Machine-learning estimates, not calculations

With surrogate r²SCAN+rVV10, we obtain for a P6_3/mmc Hf(0001)/Pm-3m RuAl(110) stack a work of separation per unit area of 4.81 J/m².